Estimated by a model fitted to DFT

- Ce (111)–ZrN (110) (rock salt structure) interface: surrogate r²SCAN+rVV10 (remark: this method has passed no lab check, and failed one on pairs that react) work of separation 3.3 J/m2
- P21/c MoO2(10-1) on I4/mcm Ta5Si3(101): surrogate r²SCAN+rVV10 work of separation 3.28 J/m2
- Ti2GaN (0001)/ZnTiO3 (0001) junction: surrogate r²SCAN+rVV10 (remark: this method failed a lab check: work of separation) work of separation 3.02 J/m2
- CoB (210)/ZrRh3 (100) junction: surrogate r²SCAN+rVV10 work of separation 4.88 J/m2
- Fm-3m Ir(100) on I4/mmm MoSi2(001): surrogate r²SCAN+rVV10 work of separation 5.25 J/m2
- hexagonal CuAlO2 (10-10)/SrTiO3 (100) junction: surrogate r²SCAN+rVV10 work of separation 0.93 J/m2
- P-6m2 LiPd(10-11) on Fd-3m NdPt2(110): surrogate r²SCAN+rVV10 work of separation 2.55 J/m2
- Co2FeAl (110)/GdTaO4 (001) junction: surrogate r²SCAN+rVV10 (remark: this method failed a lab check: work of separation) work of separation 1.12 J/m2
- NbB2 (10-11)/CoGe2 (110) junction: surrogate r²SCAN+rVV10 work of separation 2.85 J/m2
- Li(110) on Mo2B(101) (CuAl2 structure): surrogate r²SCAN+rVV10 (remark: this method has passed no lab check, and failed one on pairs that react) work of separation 2.29 J/m2
- SiC2N4 (100)/AgInTe2 (001) junction: surrogate r²SCAN+rVV10 work of separation 1.55 J/m2
- Ti2O3 (01-12)/AlGa3N4 (010) [wurtzite (11-20)] junction: surrogate r²SCAN+rVV10 (remark: this method failed a lab check: work of separation) work of separation 2.79 J/m2
- P63/mcm Ti5Si3(10-10) on P63/mmc Ti2GaN(0001): surrogate r²SCAN+rVV10 work of separation 4.67 J/m2
- MnPd (110)/CoGe (001) junction: surrogate r²SCAN+rVV10 work of separation 3.43 J/m2
- Mo3B2 (100)/TiGe2 (111) junction: surrogate r²SCAN+rVV10 work of separation 3.72 J/m2
- Ti3Ge (110)/YCo5 (10-10) junction: surrogate r²SCAN+rVV10 work of separation 4.4 J/m2
- P21/c MoO2(010) on Fd-3m ScNi2(111): surrogate r²SCAN+rVV10 work of separation 3.24 J/m2
- C2/m Ni3Sn4(001) on Cmce Ba2PdF6(100): surrogate r²SCAN+rVV10 (remark: this method failed a lab check: work of separation) work of separation 0.76 J/m2
- Tc (0001)/ZrB12 (111) junction: surrogate r²SCAN+rVV10 work of separation 6.14 J/m2
- PdSb2 (110)/CuAlS2 (110) junction: surrogate r²SCAN+rVV10 (remark: this method failed a lab check: work of separation) work of separation 0.95 J/m2
- Au (001)–Si-terminated V3Si (111) (A15 structure) interface: surrogate r²SCAN+rVV10 (remark: this method has passed no lab check, and failed one on pairs that react) work of separation 3.25 J/m2
- Ti6Ge5 (110)/FePt (001) junction: surrogate r²SCAN+rVV10 work of separation 4.92 J/m2
- Pnma Ir2Si(001) on P63/mmc V2AlC(10-10): surrogate r²SCAN+rVV10 work of separation 2.87 J/m2
- NiSb (0001)/LaSb (100) junction: surrogate r²SCAN+rVV10 work of separation 2.22 J/m2
- Mo (110)–YB2 (10−11) (aluminium diboride structure) interface: surrogate r²SCAN+rVV10 (remark: this method has passed no lab check, and failed one on pairs that react) work of separation 3.45 J/m2
- Cmcm TiSi2(010) on Fddd RuAl2(111): surrogate r²SCAN+rVV10 (remark: this method failed a lab check: work of separation) work of separation 2.75 J/m2
- Nb4AlC3 (0001)/TaNi2 (001) junction: surrogate r²SCAN+rVV10 work of separation 4.82 J/m2
- Pm-3m BaMoO3(100) on F-43m LiAlSi(110): surrogate r²SCAN+rVV10 (remark: this method failed a lab check: work of separation) work of separation 1.62 J/m2
- BeO (11-20)/NaF (100) junction: surrogate r²SCAN+rVV10 work of separation 1.04 J/m2
- TiAl3 (001)/PtAs2 (100) junction: surrogate r²SCAN+rVV10 (remark: this method failed a lab check: work of separation) work of separation 2.79 J/m2
- Ccce AuSn4(010) on Fm-3m Co2FeAl(100): surrogate r²SCAN+rVV10 work of separation 3.4 J/m2
- ZrS2 (0001)/cubic C (100) junction: surrogate r²SCAN+rVV10 work of separation 1.77 J/m2